Formula  Theory  Remark  Gate electrode EWF [eV]
crystalline Pd₃AlC₄/ZrO₂, with 7 O/nm² at the interface  ML-DFT (r2SCAN)  a learned potential made the glass; this method failed a lab check  4.3
LaSn/HfO₂  ML-DFT (r2SCAN)  a learned potential made the glass; this method failed a lab check  3.3
LuSn on amorphous HfSiO4  ML-DFT (r2SCAN)  a learned potential made the glass; this method failed a lab check  3.7
Ta₃Al/HfSiO₄  ML-DFT (r2SCAN)  a learned potential made the glass; this method failed a lab check  4.1
Pt3Si on amorphous HfSiO4  ML-DFT (r2SCAN)  a learned potential made the glass; this method failed a lab check  5.2
crystalline W₃PdN₄/Al₂O₃, with 2 O/nm² at the interface  ML-DFT (r2SCAN)  a learned potential made the glass; this method failed a lab check  5.0
crystalline Sb₃Hf/ZrO₂  ML-DFT (r2SCAN)  a learned potential made the glass; this method failed a lab check  4.0
largely disordered IrLu/Al₂O₃, with 4.5 O/nm² at the interface  ML-DFT (r2SCAN)  a learned potential made the glass; this method failed a lab check  3.7
ZnNb/ZrO₂, with 4.5 O/nm² at the interface  ML-DFT (r2SCAN)  a learned potential made the glass; this method failed a lab check  4.2
SiTl on amorphous HfO2  ML-DFT (r2SCAN)  a learned potential made the glass; this method failed a lab check  3.8
LaPd/Al₂O₃  ML-DFT (r2SCAN)  a learned potential made the glass; this method failed a lab check  3.4
RuSi on amorphous HfO2  ML-DFT (r2SCAN)  a learned potential made the glass; this method failed a lab check  4.1